{"compound": "amorphous Al0.84P0.16O1.66", "method": "ML-r2SCAN+rVV10", "remark": "a learned potential made the glass", "Young's modulus [GPa]": 132}
{"compound": "CsO4Sn2", "space_group": "R-3m", "method": "ML-r2SCAN+rVV10", "modulus of rigidity (G) [GPa]": 25.7}
{"compound": "CuZn(110) on HfSiO4(101) (zircon structure)", "method": "ML-r2SCAN+rVV10", "remark": "this method failed a lab check", "W_sep [J/m^2]": 1.11}
{"compound": "BaC2 (barium acetylide)", "space_group": "C2/c", "method": "ML-r2SCAN", "static relative permittivity": 9.5}
{"compound": "monolayer SnSe on CoSi2(111)", "method": "ML-r2SCAN+rVV10", "Wad (unrelaxed) [J/m^2]": 0.94}
{"compound": "Cu4TiSe4 (copper titanium selenide)", "space_group": "I-42m", "system": "(1 0 1) surface plane", "method": "an ML model of the study of adsorption in HSE06+D4 (starting from r2SCAN+rVV10's structures)", "S adsorption energy (HSE06+D4) [eV]": 0.35}
{"compound": "KMnScF6", "space_group": "P-31c", "method": "ML-r2SCAN+U", "hole effective mass mh* [mₑ]": 43}
{"compound": "Li2Cu8Si2TeO16", "space_group": "C2/m", "method": "ML-r2SCAN", "remark": "without LO-TO splitting", "top zone-centre optical mode [cm⁻¹]": 918}
{"compound": "Y2SnTe4", "space_group": "C2/m", "system": "(100) surface", "method": "ML-r2SCAN+rVV10", "VBM depth below vacuum [eV]": 4.77}
{"compound": "Rh3ScS4 (rhodium scandium sulfide)", "space_group": "Cmmm", "method": "ML-HSE06", "estimated bandgap [eV]": 0.00}
{"compound": "amorphous Si0.69Ta0.18Ca0.13O1.96", "method": "ML-r2SCAN+rVV10", "remark": "a learned potential made the glass", "Young's modulus [GPa]": 65}
{"compound": "amorphous Sb17Se35S48", "method": "ML-r2SCAN+rVV10", "remark": "a learned potential made the glass", "Young's modulus [GPa]": 14.3}